Approximate values: calculated results with some random noise added.

As for Ni alloyed with O (T = 700 K), the free energy of grain boundary segregation with approximate r2SCAN meta-GGA comes out at -1.3 eV.
Next is Ag alloyed with Pd (T = 450 K), where approximate r2SCAN meta-GGA puts the free energy of grain boundary segregation at 0.14 eV.
For reference, the approximate r2SCAN meta-GGA free energy of grain boundary segregation for Ti alloyed with Rh (T = 800 K) is about -0.5 eV.
At the approximate r2SCAN meta-GGA level, the free energy of grain boundary segregation for Bi in Cu at 600 K is about -0.9 eV.
Estimated free energy of grain boundary segregation for Ru in Ag at 450 K (approximate r2SCAN meta-GGA): 0.01 eV.
